Estimates from a network trained on simulations for known or invented materials (not simulated directly):

ML-r²SCAN+rVV10 gives C7H8CuIBr2S2 in P-1 a θ_Debye of 197 K.
ML-r²SCAN+rVV10 predicts that Al2P2Se6 in Pc has a θ_Debye of 196 K.